formula & symmetry & functional & N(E$_{F}$) [per eV per atom] \\
\hline
Ag$_{2}$Ru & P2$_{1}$/c, no. 14 & ML-DFT (r2SCAN) & 0.41 \\